CuGaGdO₄ in P4₁22 by ML-r2SCAN -> v_m 3.38 km/s